| Formula | Theory | Remark | φ_Bn [eV] |
|---|---|---|---|
| cubic LaZn (110)/cubic SnF3 (100) interface | ML-r²SCAN+rVV10 with HSE06 band edges | this method failed a lab check | 0.49 |
| orthorhombic ScGe2 (010)/orthorhombic Ca3GeO (110) interface | ML-r²SCAN+rVV10 with HSE06 band edges | this method failed a lab check | 0.77 |